Surrogate-model predictions

Calculations on Cmc21 BaZnF4(010) on I4/mcm TlInTe2(110) with ML-estimated r²SCAN+rVV10 yield a work of separation per unit area of 0.39 J m⁻².
Calculations on a tetragonal CoPt(100)/rhombohedral Sr2NBr(10-14) stack with ML-estimated r²SCAN+rVV10 (remark: this method failed a lab check: work of separation) yield a work of separation per unit area of 1.55 J m⁻².
Calculations on a MAX-phase Zr2InN(0001)/orthorhombic InSbS3(001) stack with ML-estimated r²SCAN+rVV10 (remark: this method failed a lab check: work of separation) yield a work of separation per unit area of 3.83 J m⁻².
With ML-estimated r²SCAN+rVV10, we obtain for a tetragonal AlInP2(001) [zincblende (100)]/orthorhombic ZnSb(100) stack a work of separation per unit area of 1.07 J m⁻².
With ML-estimated r²SCAN+rVV10, we obtain for a cubic Co2MnSi(110)/monoclinic In2Ge2O7(110) stack (remark: this method failed a lab check: work of separation) a work of separation per unit area of 1.55 J m⁻².
With ML-estimated r²SCAN+rVV10, we obtain for Fm-3m Ag(111) on Fd-3m Fe3O4(111) a work of separation per unit area of 2.02 J m⁻².
With ML-estimated r²SCAN+rVV10, we obtain for I4/mmm Y2BiO2(103) on F-43m BeTe(110) (remark: this method failed a lab check: work of separation) a work of separation per unit area of 0.7 J m⁻².
With ML-estimated r²SCAN+rVV10, we obtain for a hexagonal Ru(10-10)/cementite-type Cr3C(010) stack a work of separation per unit area of 7.16 J m⁻².
With ML-estimated r²SCAN+rVV10, we obtain for a cubic BaZrO3(110)/zinc-blende BeTe(110) stack a work of separation per unit area of 1.64 J m⁻².
Calculations on an orthorhombic Rh2S3(010)/cubic CdS(110) stack with ML-estimated r²SCAN+rVV10 yield a work of separation per unit area of 0.86 J m⁻².
With ML-estimated r²SCAN+rVV10, we obtain for a hexagonal Pd2Si(11-21)/Td-WTe2(001) stack a work of separation per unit area of 0.82 J m⁻².
With ML-estimated r²SCAN+rVV10, we obtain for P63/mmc Hf(10-11) on Fm-3m PrH2(110) a work of separation per unit area of 2.01 J m⁻².